crystal & symmetry & case & theory & remark & result \\
\hline
Mg$_2$Ti$_5$N$_4$(0001) slab & P$\bar{3}$m1 & - & ML-RPBE & - & E$_{ads}$(C) from RPBE 3.3 eV \\
BaAgP & I4$_1$md & silver on the barium site (AgBa) & ML-r2SCAN+rVV10 with HSE06 band edges & further charges may be stable & E(0/−) - E$_{VBM}$ 0.0 eV \\
ZnCdSe (Zn content 81.25%)–GeSn (Sn content 3.125%) heterointerface, coherently strained to (110)-oriented GaAs & - & - & ML-HSE06+SOC & this method failed a lab check & VBM of Zn$_{0.8125}$Cd$_{0.1875}$Se relative to Ge$_{0.96875}$Sn$_{0.03125}$ -1.5 eV \\
La$_3$TiSe$_6$ & Cmc2$_1$ & - & ML-HSE06 hybrid DFT & - & ε$_∞$ 6.3 \\
MgSiO$_3$ & R$\bar{3}$ & magnesium vacancy diffusion, ion charge: 2, path: the easiest & ML-HSE06 on a learned potential's paths & - & migration barrier 1.2 eV \\
Ba$_2$Zn$_3$Se$_5$ & I$\bar{4}$m2 & barium interstitial migration, ion charge: 1, path: the easiest & ML-r2SCAN on a learned potential's paths & - & migration barrier 0.6 eV \\
bilayer of ScS$_3$ & - & - & ML-r2SCAN+rVV10 & this method failed a lab check & work of adhesion (W$_{ad}$) 0.34 J/m^2 \\
CaHgSi$_2$P$_4$(103) slab & I$\bar{4}$ & - & ML-r2SCAN meta-GGA & - & surface energy per unit area 0.7 J/m^2 \\
Mg$_3$TiO$_5$ & C2/m & - & ML-r2SCAN meta-GGA & - & static dielectric constant κ 21 \\
Ni6IrCu & Cmmm & - & ML-r2SCAN meta-GGA & - & predicted E$_g$ 0.0 eV \\
76.8MgO-17.9SiO$_2$-5.3Y$_2$O$_3$ glass (mol%) & - & - & ML-r2SCAN with HSE06's shift & a learned potential made the glass; this method failed a lab check & predicted optical band gap (Tauc) 5.1 eV \\
glassy Ni$_{59}$Nb$_{22}$Si$_{19}$ & - & - & ML-r2SCAN meta-GGA & a learned potential made the glass; the modulus is about 15% above a fully relaxed glass's & Young's modulus (Y) 153 GPa \\
GdSn13 & Fm-3c & (100) surface & ML-r2SCAN meta-GGA & - & work function Φ 4.3 eV \\
Hg$_2$InNbO$_6$ & R$\bar{3}$ & calculated at 300 K & ML-r2SCAN+rVV10 & - & lattice thermal conductivity κ$_{pure}$ of isotopically pure material 2.6 W/m-K \\
VWReSe$_3$S$_3$ & P6$_3$ & - & ML-r2SCAN+rVV10 & - & predicted E$_g$ 0.8 eV \\
KNaPrTaO$_5$ & P4/nmm & - & ML-HSE06 hybrid DFT & 4f levels left out & predicted E$_g$ 5.1 eV \\